Properties predicted by machine learning for known or invented materials:

ArSe2 in P2_1, #4
functional: ML-r²SCAN+rVV10
me*: 0.70 m_0

Ac4N2Te2Se in C2/m
functional: ML-r²SCAN+rVV10
me*: 0.57 m_0

RbBiIF3 in C2/m
functional: ML-r²SCAN
me*: 0.83 m_0

Tl2ZrSi3O9 in P6_3/m, #176
functional: ML-r²SCAN
me*: 0.80 m_0

Sr2Ca5Te8 in Cmce, #64
functional: ML-r²SCAN+rVV10
me*: 0.65 m_0

Cs4RbY2Se7S3 in P-1, #2
functional: ML-r²SCAN+rVV10
me*: 1.26 m_0

RbReH2Cl8 in P-1, #2
functional: ML-r²SCAN+rVV10
me*: 4.9 m_0

Ag3Sc3ZrTe8 in R-3m
functional: ML-r²SCAN+rVV10
me*: 0.69 m_0

YScGa6S12 in R32
functional: ML-r²SCAN
me*: 1.19 m_0

Rb9La2SmP6S24 in P21
functional: ML-r²SCAN+rVV10
me*: 2.33 m_0

AgCuSe in Pnma, #62
functional: ML-r²SCAN
me*: 0.275 m_0

Cs2DyGeTe2S8 in P-1, #2
functional: ML-r²SCAN+rVV10
me*: 1.52 m_0